This document contains no calculations or measurements, only machine-learned estimates of what each named method would give. Some random noise has been added.

The short answer is that the ML-estimated DFT (r2SCAN) dopant segregation energy for As on a host lattice site at the Rh/SiGe (001) interface (remark: an idealized interface) is about -1.0 eV.
The E_bind for neutral defects (positive if bound) for the Ru_Ge–Zr_Ge center in diamond-cubic germanium (#227), according to ML-estimated hybrid DFT (HSE06), is 1.0 eV.
For an adsorbed Au atom and an adsorbed Al atom side by side in ML MoSe₂, ML-estimated hybrid DFT (HSE06) gives the complex binding energy (sum of the two neutral formation energies minus that of the neutral pair) as about 2.6 eV.
When the Si-Co pair (Si_C–Co_i) in diamond (carbon) is treated with ML-estimated hybrid DFT (HSE06), the complex binding energy (neutral pair from neutral constituents, energy cost of separating the pair) is 1.4 eV.
The pairing energy (neutral defects, positive means attraction) that ML-estimated hybrid DFT (HSE06) assigns to the Ag–Pt complex (Ag_Si–Pt_i) in silicon-I is 1.8 eV.
If you need the segregation energy (dopant energy at the best interface site minus that inside the semiconductor) for the Be-on-Ge substitution located at the Ge (110)/V (bcc) boundary (remark: an idealized interface), ML-estimated DFT (r2SCAN) gives -1.0 eV.
Within the ML-estimated hybrid DFT (HSE06) approximation, the association energy (positive if bound) for neutral defects for the Pt–vacancy pair (V_Ge–Pt_Ge) in diamond-cubic germanium (Fd-3m, No. 227) takes the value about 1.7 eV.
For a system consisting of Y (0001)/δ-MoN-structured MoN (101̄0) with N at an areal density of 7.8 nm^-2 between film and substrate (remark: not checked against measurements), the ML-estimated DFT (r2SCAN) relaxed interfacial work of separation is 1.0 J/m^2.
Density functional theory with ML-estimated hybrid DFT (HSE06) puts the interstitial-to-cluster binding energy for one F atom in an interstitial position held at a vacant site bordered by three S in substitutional positions in silicon (remark: all defects neutral) at 3.5 eV.
With the ML-estimated DFT (r2SCAN) functional, the interfacial dopant segregation energy for the ScNiSi (relaxed from COD 1523283)/Si (001) interface with Te substituting for Si (remark: an idealized interface) works out to -1.6 eV.
At the ML-estimated hybrid DFT (HSE06) level, the binding energy E$_{b}$ for neutral defects (energy released on pairing) for a vacancy of Ge next to interstitial Co in diamond-cubic Ge (Fd-3m) is about 3.5 eV.
We consider a Cl–Na defect pair (Cl_i–Na_Si) in diamond cubic Si, for which the ML-estimated hybrid DFT (HSE06) pairing energy (positive = bound) for neutral pair from neutral constituents is 3.0 eV.
Density functional theory with ML-estimated hybrid DFT (HSE06) puts the pair binding energy for neutral pair from neutral constituents (isolated defects minus complex) for Sr on Si's site next to vanadium on Ge's site in zinc-blende SiGe (F-43m, an ordered alloy) at about 3.2 eV.
As for an extra B atom between lattice sites placed at the LaSi-on-Ge (110) interface (remark: an idealized interface), the energy of segregation (dopant at the optimal interface site minus dopant in the semiconductor) with ML-estimated DFT (r2SCAN) comes out at about -1.83 eV.
